Machine-learning estimates, not calculations

According to ML-predicted r2SCAN+rVV10, the Al5C3N(0001)/LuPO4(110) interface has a work of separation per unit area of 1 J m⁻².
At the ML-predicted r2SCAN+rVV10 level, the ScGe(111)/TbTe(100) interface shows a work of separation per unit area of 1.05 J m⁻².
According to ML-predicted r2SCAN+rVV10, the HfRu(110)/MgPd(110) interface has a work of separation per unit area of 3.89 J m⁻².
According to ML-predicted r2SCAN+rVV10, Pm-3m SrMg(110) on Pnma Sr3SiO(010) (remark: this method failed a lab check: work of separation) has a work of separation per unit area of 0.9 J m⁻².